Learned estimates of DFT results for materials that may not exist.

Formula	Symmetry	System	Functional	Result
monoclinic Ti<sub>6</sub>B<sub>2</sub>CSe<sub>3</sub>	C2/m	-	ML-r2SCAN	ρλ product along the least favorable axis 51 ×10⁻¹⁶ Ω m²
rhombohedral Mg<sub>3</sub>ZnO<sub>6</sub>H<sub>6</sub>P<sub>2</sub>	R-3m	-	ML-r2SCAN	largest phonon band gap 1688 cm⁻¹
tetragonal Sn<sub>4</sub>Cd<sub>2</sub>ZnMgAs<sub>8</sub>(101) surface	I-4	-	ML-r2SCAN	estimated E<sub>g</sub>,surf 0.2 eV
LaGdCu2O2S2	P4mm	-	ML-r2SCAN	largest longitudinal component of the piezoelectric stress tensor in any direction 0.8 C/m²
orthorhombic Nb<sub>2</sub>Zr<sub>2</sub>N<sub>3</sub>	Pmma	-	ML-r2SCAN	crystallographic density D<sub>x</sub> 7.7 g/cc
SrCu3S4	P-62c	at 300 K	ML-r2SCAN	cutoff frequency for 90% of the phonon heat transport 110 cm⁻¹
NbSi15Ni2N7O9	P-1	-	ML-r2SCAN + spin-orbit coupling	SOC-induced valence-band spin splitting 0.0 meV
VMnIrZn	F-43m	-	ML-r2SCAN	ε<sub>2</sub>^inter(2 eV) 22